{"formula": "ZnAu2O4", "sg": "I41/a", "xc": "ML-B3LYP", "remark": "without LO-TO splitting", "maximum zone-center phonon frequency (no LO-TO splitting) [1/cm]": 660}
{"formula": "amorphous Si47Li46Pb7 oxynitride with 35% N", "xc": "ML-r2SCAN", "remark": "a learned potential made the glass", "static dielectric constant ε_0": 8.7}
{"formula": "SrMgCdP2", "sg": "P21/c", "xc": "ML-HSE06", "predicted VBM–CBM gap [eV]": 1.95}
{"formula": "Ba2AlVO6", "sg": "C2/m", "case": "nitrogen atom occupying an oxygen lattice site (N_{O})", "xc": "ML-r2SCAN with HSE06 band edges", "remark": "further charges may be stable", "acceptor level (0/-1) above E_v [eV]": 1.72}
{"formula": "CoTi2Se4", "sg": "C2/m", "xc": "ML-r2SCAN", "ΔE_f [eV atom⁻¹]": -1.08}
{"formula": "RbPt2S3", "sg": "R-3m", "case": "Sb on S's site, in the growth that favours it most", "xc": "ML-r2SCAN with HSE06 band edges", "remark": "further charges may be stable", "defect formation energy at mid-gap [eV]": 1.45}
{"formula": "MoGa3Ni4", "sg": "C2/m", "xc": "ML-r2SCAN", "predicted VBM–CBM gap [eV]": 0.00}
{"formula": "C2/c Y2SiO5(11-1) on R-3m UO2F2(0001)", "xc": "ML-r2SCAN+rVV10 with HSE06 band edges", "E_v(Y2SiO5) - E_v(UO2F2) [eV]": 1.85}
{"formula": "KLuZnS3 (130)", "sg": "Cmcm", "case": "from the bulk band edges", "xc": "ML-r2SCAN+rVV10", "VBM depth below vacuum [eV]": 5.24}
{"formula": "amorphous Co79Ti21", "xc": "ML-r2SCAN", "remark": "a learned potential made the glass; the modulus is about 15% above a fully relaxed glass's", "elastic modulus (E) [GPa]": 151}
{"formula": "Ag3Ru5C2", "sg": "P4/mbm", "xc": "ML-r2SCAN", "ΔE_f [eV atom⁻¹]": 0.22}
{"formula": "Sr0.5Pb0.5Ti0.75Ge0.25O3/CaHf0.5Ti0.5O3 on SrTiO3(001)", "xc": "an ML model of a dielectric-dependent hybrid + SOC", "remark": "this method failed a lab check", "E_c(CaHf0.5Ti0.5O3) - E_c(Sr0.5Pb0.5Ti0.75Ge0.25O3) [eV]": 0.94}